Estimated by a model fitted to DFT

Crystal  Symmetry  Case  Method  Result
wurtzite GaN  -  substitutional Li on the Ga sublattice paired with Sr replacing a Ga atom  ML-HSE06  complex binding energy with E_F at the conduction band's bottom -0.73 eV
rutile SnO2  -  Ge_Sn-Zr_Sn complex  surrogate HSE06  stabilization energy of the pair in Ge_Sn(+1) + Zr_Sn(0) → Ge_Sn–Zr_Sn(+1) 0.2 eV
C  Fd-3m  Sb_i [+3], diamond-cubic  ML-r2SCAN  migration enthalpy 5.77 eV
monoclinic HfO2  -  H_i interstitial beside a P_O substitution  ML-predicted HSE06  binding energy of the neutral pair 4.22 eV